Estimates from a network trained on simulations for real and hypothetical materials (not simulated directly)

* Ce3Mn4Si4 [Immm]: ML-LDA formation energy -0.4 eV per atom
* Ti2Hg2In [I4mm]: ML-r2SCAN formation energy -0.1 eV per atom
* CrH2 [Fm-3m]: ML-r2SCAN formation energy 0.0 eV per atom
* Mn8SnWO4 [P-43m]: ML-r²SCAN+rVV10 formation energy -0.9 eV per atom
* CoNbO4 [P-42_1m]: ML-r²SCANh formation energy -2.2 eV per atom
* Si18Te35 [P1]: ML-r²SCAN+rVV10 formation energy 0.0 eV per atom
* Sr2Ni15Cu2 [R-3m]: ML-r2SCAN formation energy 0.0 eV per atom
* Ti5GaSn2 [I4/mcm]: ML-r2SCAN formation energy -0.4 eV per atom
* HfIn3Pb9Se9Br6 [P-42m]: ML-r²SCAN+rVV10 formation energy -0.7 eV per atom
* BaAg3In2 [Cmcm]: ML-r2SCAN formation energy -0.3 eV per atom
* Zn2InMoO5 [R-3]: ML-r²SCAN+U formation energy -1.8 eV per atom
* K3ScSr2S6 [C2/m]: ML-r²SCAN+rVV10 formation energy -1.8 eV per atom
* Na5Tl3Cu8Cr12O48 [P1]: ML-r²SCAN+U formation energy -1.6 eV per atom
* SrCa3Al8O16 [Cm]: ML-r²SCAN+U formation energy -3.4 eV per atom
* AgGePH3F2Br [Cc]: ML-HSE06 formation energy -0.9 eV per atom
* Ti3CuBi6O10 [Cmmm]: ML-r2SCAN formation energy -1.9 eV per atom
* BaZnSbF7 [P21/c]: ML-r²SCAN+U formation energy -3.1 eV per atom
* K2W2O7 [Cmce]: ML-r2SCAN formation energy -2.4 eV per atom
* ordered Mg2Sn0.5Si0.5 [Cmmm]: ML-r2SCAN formation energy -0.1 eV per atom
* Cs2RbTaBr6 [P-1]: ML-r²SCAN+U+rVV10 formation energy -1.6 eV per atom
* Ca2NiS [Cmcm]: ML-r2SCAN formation energy -1.2 eV per atom
* KTi3Si2O(PO4)6 [P-31c]: ML-r²SCAN+U formation energy -2.8 eV per atom
* AlAg2BiP8S14 [P1]: ML-r2SCAN formation energy -0.3 eV per atom
* La2B3Br [P-6m2]: ML-r2SCAN formation energy -0.9 eV per atom
* Cu2SnO3 [C2/c]: ML-HSE06 formation energy -1.0 eV per atom
* Ba6PtIn2O [Fm-3m]: ML-r2SCAN formation energy -1.0 eV per atom
* Lu2Mn2O5 [Pnnm]: ML-r²SCAN+U formation energy -3.0 eV per atom
* Hf2B2O7 [Pnma]: ML-r2SCAN formation energy -3.2 eV per atom
* BaMg3AlGe2Au5 [R3m]: ML-r2SCAN formation energy -0.5 eV per atom
* BiSiSe4 [P2_12_12]: ML-r²SCAN+rVV10 formation energy -0.4 eV per atom
* IrAuZn6 [R-3]: ML-r2SCAN formation energy -0.2 eV per atom
* Ta2NbB6 [P-3m1]: ML-r2SCAN formation energy -0.7 eV per atom